# A fitted model's guesses for real and hypothetical materials (not first-principles results)

When Ca2MgZrSe5 in Cmc21 (at 300 K) is calculated with ML-r²SCAN+rVV10, the isotopically pure κ$_{ph}$ is 1.08 W/(m K).

When Al1 Ge1 In3 Li1 Sb3 in R3c (for T = 300 K) is calculated with ML-r2SCAN meta-GGA, the isotopically pure κ$_{ph}$ is 4.8 W/(m K).

We ran ML-r2SCAN meta-GGA on O6 Sb2 Sr1 in P6$_3$/mcm (for T = 300 K) and found that its isotopically pure κ$_{ph}$ is 11.4 W/(m K).

When Ba15Ga6Sn2Ge4 in P21 (at 300 K) is calculated with ML-r2SCAN meta-GGA, the isotopically pure κ$_{ph}$ is 0.51 W/(m K).

We ran ML-r²SCAN+rVV10 on As1 S1 Si1 in P$\bar{1}$ and found that its isotope-pure κ$_{ph}$ at T = 300 K, averaged over directions (BTE, r2SCAN) is 10.3 W/(m K).

We ran ML-r2SCAN meta-GGA on the barium scandium oxide BaSc$_{12}$O$_{19}$ in P6$_3$mc (for T = 300 K) and found that its isotopically pure κ$_{ph}$ is 3.3 W/(m K).

We ran ML-r²SCAN+U on the calcium cobalt tin oxide CaCo$_2$SnO$_6$ in R3 (for T = 300 K) and found that its isotopically pure κ$_{ph}$ is 14.7 W/(m K).

When the sodium titanium selenide Na$_4$TiSe$_4$ in Pmna (for T = 300 K) is calculated with ML-r2SCAN meta-GGA, the isotopically pure κ$_{ph}$ is 0.78 W/(m K).

When ScGeSe3 in R-3 (temperature: 300) is calculated with ML-r²SCAN+rVV10, the isotope-pure κ$_{ph}$ at T = 300 K, averaged over directions (BTE, r2SCAN) is 6.7 W/(m K).

When the sodium aluminum molybdenum oxide NaAlMo$_2$O$_8$ in P$\bar{1}$ (for T = 300 K) is calculated with ML-r2SCAN meta-GGA, the isotopically pure κ$_{ph}$ is 1.44 W/(m K).

We ran ML-r2SCAN meta-GGA on Ag2 Mg1 S3 Se1 Si1 in Cm and found that its isotope-pure κ$_{ph}$ at T = 300 K, averaged over directions (BTE, r2SCAN) is 0.89 W/(m K).

We ran ML-r²SCAN+rVV10 on Ca8Y7ScAg8Te24 in Pmna (at 300 K) and found that its isotopically pure κ$_{ph}$ is 0.74 W/(m K).

When the lithium magnesium tin phosphide Li$_2$Mg$_3$SnP$_4$ in P$\bar{3}$c1 is calculated with ML-r2SCAN meta-GGA, the isotope-pure κ$_{ph}$ at T = 300 K, averaged over directions (BTE, r2SCAN) is 2.45 W/(m K).

When the silver rhodium tin selenide AgRhSnSe$_4$ in Imma (for T = 300 K) is calculated with ML-r2SCAN meta-GGA, the isotopically pure κ$_{ph}$ is 3.4 W/(m K).

When F5 Rb1 Sb1 Tl1 in Cmcm is calculated with ML-r2SCAN meta-GGA, the isotope-pure κ$_{ph}$ at T = 300 K, averaged over directions (BTE, r2SCAN) is 0.60 W/(m K).

We ran ML-r²SCAN+U on Li2RhF6 in P42/mnm (at 300 K) and found that its isotopically pure κ$_{ph}$ is 3.13 W/(m K).